Estimates for ideal, clean interfaces

ZnSnAs2(110) [I-42d]/Sr2SnS4(010) [Ama2] was studied in surrogate r²SCAN+rVV10, where its work of separation (WoS) equals 0.61 J m-2.
VIr3(100) [Pm-3m]/PtSe2(0001) [P-3m1] was studied in surrogate r²SCAN+rVV10, where its work of separation (WoS) equals 2.33 J m-2.
P63mc CdBr2(0001) [4H polytype] on Pnma SrGd2O4(001) was studied in surrogate r²SCAN+rVV10, where its work of separation (WoS) equals 0.27 J m-2.
Within surrogate r²SCAN+rVV10, IrGe4(10-10) [P3_121]/Ni2B(101) [I4/mcm] is found to have a work of separation (WoS) of 3.03 J m-2.
Within surrogate r²SCAN+rVV10, Tm(10-11) [P6_3/mmc]/In(101) [I4/mmm] is found to have a work of separation (WoS) of 2.32 J m-2.
Within surrogate r²SCAN+rVV10, HfTe2(0001) [P-3m1]/WSe2(0001) [P6_3/mmc] (remark: this method failed a lab check: work of separation) is found to have a work of separation (WoS) of 0.3 J m-2.
Co2FeAl(100) [Fm-3m]/NaCl(110) [Fm-3m] was studied in surrogate r²SCAN+rVV10 (remark: this method failed a lab check: work of separation), where its work of separation (WoS) equals 0.78 J m-2.
Within surrogate r²SCAN+rVV10, Y5Si3(10-10) [P6_3/mcm]/AgLaOS(102) [P4/nmm] (remark: this method failed a lab check: work of separation) is found to have a work of separation (WoS) of 2.21 J m-2.
Within surrogate r²SCAN+rVV10, Fm-3m ScSe(100) on F-43m LuNiSb(100) (remark: this method failed a lab check: work of separation) is found to have a work of separation (WoS) of 1.25 J m-2.
Within surrogate r²SCAN+rVV10, MgI2(01-11) [P-3m1]/Ag5SbS4(010) [Cmc2_1] is found to have a work of separation (WoS) of 0.33 J m-2.
Within surrogate r²SCAN+rVV10, Cu(111) [Fm-3m]/TbHg(110) [Pm-3m] is found to have a work of separation (WoS) of 2.57 J m-2.
Within surrogate r²SCAN+rVV10, RhTe(10-10) [P6_3/mmc]/Hf(10-11) [P6_3/mmc] is found to have a work of separation (WoS) of 3.47 J m-2.